Machine-learning estimates, not calculations

rutile SnO2 [P42/mnm, No. 136], Te_i migration, +6 charge state
functional: ML-HSE06
migration barrier: 1.96 eV

c-In2O3, S_O–V_O
functional: ML-predicted HSE06
binding energy (positive if they attract) (S_O(+6) + v_O(+2) → S_O–v_O(+8)): -2.74 eV

C-type Y2O3, Ca_Y–Na_Y
functional: ML-HSE06
binding energy (positive if they attract) (between neutral defects): 0.88 eV

2H-WS2 [P63/mmc, No. 194], Zn_W–Na_i
functional: ML-predicted HSE06
binding energy (positive if they attract) (Fermi level at the conduction band's bottom): 1.51 eV